Machine-learning estimates, not calculations

P-6m2 ZrTe(10-10) on P-31m Ta2N(0001); ML-predicted r²SCAN+rVV10; work per unit area to separate the interface into two free surfaces: 2.41 J m-2
Os(10-11) [P63/mmc]/CaBr2(110) [Pnnm] interface; ML-predicted r²SCAN+rVV10 (remark: this method failed a lab check: work of separation); work per unit area to separate the interface into two free surfaces: 0.51 J m-2
Ag(111) [Fm-3m]/KAlF4(102) [P4/mbm] interface; ML-predicted r²SCAN+rVV10 (remark: this method failed a lab check: work of separation); work per unit area to separate the interface into two free surfaces: 0.25 J m-2
BAs(110) [F-43m]/CdTe(110) [F-43m] interface; ML-predicted r²SCAN+rVV10; work per unit area to separate the interface into two free surfaces: 0.57 J m-2